Task: estimate the ML-r2SCAN+rVV10 result for bilayer TaTe4O (remark: this method failed a lab check).
Answer: W_sep 0.341 J m⁻²

Q: What does ML-r2SCAN+rVV10 give for the NbCoTe2 homobilayer (remark: this method failed a lab check)?
A: The W_sep is 0.372 J m⁻².

Task: estimate the ML-r2SCAN+rVV10 result for bilayer LuTe3 (remark: this method failed a lab check).
Answer: W_sep 0.391 J m⁻²

Task: estimate the ML-r2SCAN+rVV10 result for the Ni2BiTe2 homobilayer (remark: this method failed a lab check).
Answer: W_sep 0.443 J m⁻²